Approximate values from a learned model for possibly hypothetical materials:

| Compound | Method | Remark | Ideal work of separation [J/m^2] |
|---|---|---|---|
| stack of two Ti2PSe2 monolayers | ML-r2SCAN+rVV10 | this method failed a lab check | 0.37 |